Estimates from a network trained on simulations (not calculations):

* C8H22I4N2Pb (space group P2_1/c): ML-r2SCAN+rVV10 shear modulus 5.5 GPa
* BaZnC2O6 (space group R-3): ML-r2SCAN+U shear modulus 27.1 GPa
* InRbAs2O7 (space group P-1): ML-r²SCAN shear modulus 26.4 GPa
* Cu3In4Mg14Ba3Sb6 (space group R-3m): ML-r2SCAN+rVV10 shear modulus 28.0 GPa